amorphous Al0.93Sc0.07O1.5 by an ML model of a learned potential → specific mass 3.01 g/cc
C6H6O2S (P21/c) by ML-HSE06 with spin-orbit coupling where it matters, over all directions → conduction-band effective mass 3.7 m_0
FSTe (P-1), at T = 300 K by ML-r²SCAN+rVV10 → lattice contribution to thermal conductivity in the isotopically pure limit 2.42 W m-1 K-1
Mo(110) on top of SiC(110) (zinc blende type) by ML-r²SCAN+rVV10 with HSE06 band edges → electron injection barrier 0.55 eV
Al (Fm-3m), dilute Mn dopant by ML-r2SCAN meta-GGA → E_sol relative to the pure solute element -0.61 eV
(1 1 2)-oriented In2SSi surface (P-4m2) by ML-r²SCAN+rVV10 → ionisation energy 5.09 eV
Tl(0001) on top of rock salt-type KCl(001) by ML-r²SCAN+rVV10 (remark: this method failed a lab check) → W_sep 0.24 J/m2
Cu2FPS4Sn (I-4) by ML-PBEsol+U (remark: without LO-TO splitting) → highest phonon wavenumber at q = 0 (without LO–TO splitting) 530 cm⁻¹
Ag2S4SnZn (I-42m), Sr dopant on an Ag site (Sr_Ag), at the defect's most favorable μ limit by ML-r²SCAN with HSE06 band edges (remark: further charges may be stable) → formation energy with the Fermi level at midgap 1.18 eV
MgSiP2 (I-42d), P vacancy by ML-DD-RSH-CAM (remark: further charges may be stable) → (1+/0) level relative to the valence band maximum 1.22 eV
Re(0001) on top of V-ended cubic perovskite-type SrVO3(001) by ML-r²SCAN+rVV10 (remark: this method failed a lab check) → W_sep 2.50 J/m2
AlIrMgZr (F-43m), Nd dopant on a Zr site (Nd_Zr), at the defect's most favorable μ limit by ML-r²SCAN with HSE06 band edges (remark: further charges may be stable) → formation energy with the Fermi level at midgap 0.87 eV